1. Y4HoCo12NiPt (C2): ML-DFT (r2SCAN) imaginary part of the interband dielectric function at 5 eV 7.20
2. Y2FeCu (Amm2): ML-DFT (r2SCAN) imaginary part of the interband dielectric function at 5 eV 5.06
3. Zr4AgS (C2/c): ML-DFT (r2SCAN) imaginary part of the interband dielectric function at 5 eV 7.26
4. Mg2HfS4Sn (P4/mmm): ML-DFT (r2SCAN) imaginary part of the interband dielectric function at 5 eV 7.10